These calculated values have been blurred a little, so none is exact

1. corundum Al₂O₃, migration of the Cl interstitial, charge state +1: approximate r2SCAN migration barrier for 3D percolation 1.55 eV
2. tetragonal OSn, O-vacancy-assisted migration of O-site S, charge state +2: approximate r2SCAN (0 0 1) in-plane migration barrier 0.69 eV
3. β-Ga₂O₃, Ga-vacancy-assisted migration of Ga-site Be, charge state -4: approximate r2SCAN (remark: The guest and the vacancy have formal charges of one sign, so they may repel, and be kept together only by the definition) [0 0 1] migration barrier 1.73 eV
4. bixbyite O₃Sc₂, Sc-vacancy-assisted migration of Sc-site Sn, charge state -2: approximate r2SCAN migration barrier for 3D percolation 2.76 eV